1. amorphous Fe62Zr29Ti9 oxide: ML-r2SCAN+rVV10 (remark: a learned potential made the glass) elastic modulus (E) 115 GPa
2. amorphous Co56B10Fe12Mo22: ML-r2SCAN (remark: a learned potential made the glass; the modulus is about 15% above a fully relaxed glass's) elastic modulus (E) 172 GPa
3. amorphous Te64Si20Ge16: ML-r2SCAN+rVV10 (remark: a learned potential made the glass) elastic modulus (E) 19 GPa
4. amorphous C77Si21H2 at 2.616 g/cm³: ML-r2SCAN+rVV10 (remark: a learned potential made the glass) elastic modulus (E) 267 GPa
5. amorphous Co64B23Y13: ML-r2SCAN (remark: a learned potential made the glass; the modulus is about 15% above a fully relaxed glass's) elastic modulus (E) 137 GPa
6. amorphous Si50Bi29S21: ML-r2SCAN+rVV10 (remark: a learned potential made the glass) elastic modulus (E) 46 GPa
7. amorphous Se66Si27In7: ML-r2SCAN+rVV10 (remark: a learned potential made the glass) elastic modulus (E) 15 GPa
8. amorphous Ir64Fe15Ba14Ta7: ML-r2SCAN (remark: a learned potential made the glass; the modulus is about 15% above a fully relaxed glass's) elastic modulus (E) 92 GPa
9. amorphous C54H20Si16N10 at 2.730 g/cm³: ML-r2SCAN+rVV10 (remark: a learned potential made the glass) elastic modulus (E) 288 GPa
10. amorphous Se64Zn20Sb14Si2: ML-r2SCAN+rVV10 (remark: a learned potential made the glass) elastic modulus (E) 23 GPa
11. amorphous Se66In28Si6: ML-r2SCAN+rVV10 (remark: a learned potential made the glass) elastic modulus (E) 26 GPa
12. amorphous Ge53Te42Sn5: ML-r2SCAN+rVV10 (remark: a learned potential made the glass) elastic modulus (E) 35 GPa
13. amorphous Ni55N31W14: ML-r2SCAN (remark: a learned potential made the glass; the modulus is about 15% above a fully relaxed glass's) elastic modulus (E) 127 GPa
14. amorphous B44Ca33Y23 oxide: ML-r2SCAN+rVV10 (remark: a learned potential made the glass) elastic modulus (E) 76 GPa
15. amorphous S40Se39Ge21: ML-r2SCAN+rVV10 (remark: a learned potential made the glass) elastic modulus (E) 12 GPa
16. amorphous Te69Ge25S6: ML-r2SCAN+rVV10 (remark: a learned potential made the glass) elastic modulus (E) 20 GPa